Estimated by a model fitted to DFT

formula; space group; case; functional; result
diamond cubic Si; Fd-3m; As on Si's site next to interstitial Na; ML-predicted DFT-HSE06; E_bind for (As_Si-Na_i)[0] formed from As_Si[+1] + Na_i[+1] + 2 e⁻ (> 0 is attractive) 0.09 eV
wurtzite GaN; P63mc; Mn on Ga's site next to Te on N's site; estimated DFT-HSE06; E_bind for EF at the VBM (> 0 is attractive) -0.01 eV
ZnGaInO4; P2/m; Ga-on-In antisite paired with an Y-for-Ga substitution (Ga_In–Y_Ga), ordered alloy phase; ML-estimated DFT-HSE06; E_bind for (Ga_In-Y_Ga)[0] formed from Ga_In[0] + Y_Ga[0] (> 0 is attractive) 0.14 eV
4H-SiC; P63mc; vanadium (V, which isn't a vacancy) on Si's site next to interstitial Na; ML-DFT-HSE06; E_bind for (vanadium_Si-Na_i)[0] formed from vanadium_Si[−1] + Na_i[+1] (> 0 is attractive) 0.92 eV
anatase TiO2; -; Mg-for-Ti substitution paired with a Sr-for-Ti substitution (Mg_Ti–Sr_Ti); ML-estimated DFT-HSE06; E_bind for (Mg_Ti-Sr_Ti)[0] formed from Mg_Ti[0] + Sr_Ti[0] (> 0 is attractive) 0.91 eV
alpha-quartz SiO2; -; Sn-for-Si substitution paired with a Si monovacancy (Sn_Si–V_Si); surrogate DFT-HSE06; E_bind for (Sn_Si-V_Si)[−4] formed from Sn_Si[0] + V_Si[−4] (> 0 is attractive) 1.31 eV
monoclinic HfO2; P21/c; Sc on Hf's site next to interstitial N; ML-DFT-HSE06; E_bind for EF at midgap (> 0 is attractive) 0.01 eV
h-BN; -; C-for-N substitution paired with a Mg-for-B substitution (C_N–Mg_B); surrogate DFT-HSE06; E_bind for (C_N-Mg_B)[+2] formed from C_N[+1] + Mg_B[+1] (> 0 is attractive) 1.68 eV
m-ZrO2; -; Cl-for-O substitution paired with an In-for-Zr substitution (Cl_O–In_Zr); estimated DFT-HSE06; E_bind for Fermi level at the host's own trapped hole's level (> 0 is attractive) 1.16 eV
cubic Sc2O3; -; interstitial Co atom paired with an interstitial Mn atom (Co_i–Mn_i); estimated DFT-HSE06; E_bind for EF at midgap (> 0 is attractive) 0.2 eV
beta-Si3N4; P63/m; In on Si's site next to S on N's site; ML-predicted DFT-HSE06; E_bind for neutral pair from neutral constituents (> 0 is attractive) 5.08 eV
molybdenite (MoS2); P6_3/mmc; C-for-S substitution paired with an interstitial Cl atom (C_S–Cl_i); ML-predicted DFT-HSE06; E_bind for (C_S-Cl_i)[0] formed from C_S[−1] + Cl_i[+1] (> 0 is attractive) 1.76 eV
θ-Al2O3; -; B-for-Al substitution paired with an Al monovacancy (B_Al–V_Al); ML-estimated DFT-HSE06; E_bind for (B_Al-V_Al)[−1] formed from B_Al[0] + V_Al[−1] (> 0 is attractive) 0.44 eV
InP; -; P-on-In antisite paired with an interstitial Co atom (P_In–Co_i); ML-DFT-HSE06; E_bind for neutral pair from neutral constituents (> 0 is attractive) 0.8 eV
rutile SnO2; -; Be-for-Sn substitution paired with an interstitial H atom (Be_Sn–H_i); estimated DFT-HSE06; E_bind for EF at the VBM (> 0 is attractive) 0.39 eV
beta-Ga2O3; C2/m; Nb on Ga's site next to Sn on Ga's site; estimated DFT-HSE06; E_bind for (Nb_Ga-Sn_Ga)[+1] formed from Nb_Ga[0] + Sn_Ga[+1] (> 0 is attractive) 0.02 eV
AlN; -; interstitial Ni atom paired with an interstitial O atom (Ni_i–O_i); estimated DFT-HSE06; E_bind for (Ni_i-O_i)[+2] formed from Ni_i[+2] + O_i[0] (> 0 is attractive) 0.69 eV
zinc-blende GaSb; F-43m; Na on Ga's site next to interstitial H; ML-predicted DFT-HSE06; E_bind for EF at the VBM (> 0 is attractive) 0.81 eV
ZrHfO4; Pc; Al-for-Zr substitution paired with an interstitial Be atom (Al_Zr–Be_i), ordered alloy phase; ML-estimated DFT-HSE06; E_bind for neutral pair from neutral constituents (> 0 is attractive) 3.94 eV
MgO; -; In-for-Mg substitution paired with a La-for-Mg substitution (In_Mg–La_Mg); ML-predicted DFT-HSE06; E_bind for (In_Mg-La_Mg)[+2] formed from In_Mg[+1] + La_Mg[+1] (> 0 is attractive) -0.44 eV
diamond (C); -; Cr on a lattice site paired with vanadium on a lattice site; surrogate DFT-HSE06; E_bind for (Cr_C-vanadium_C)[+1] formed from Cr_C[0] + vanadium_C[+1] (> 0 is attractive) 1.64 eV
wurtzite BeO; P63mc; In on Be's site next to Sr on Be's site; surrogate DFT-HSE06; E_bind for (In_Be-Sr_Be)[+1] formed from In_Be[+1] + Sr_Be[0] (> 0 is attractive) 0.08 eV
GaP; -; Al-for-Ga substitution paired with a Be-for-Ga substitution (Al_Ga–Be_Ga); estimated DFT-HSE06; E_bind for neutral pair from neutral constituents (> 0 is attractive) 0.01 eV